# Approximate values from a learned model for real and hypothetical materials

ML-r2SCAN meta-GGA gives amorphous HfO2 covered by Mg3Bi (remark: a learned potential made the glass) an ideal work of separation with unrelaxed surfaces of 1.8 J/m².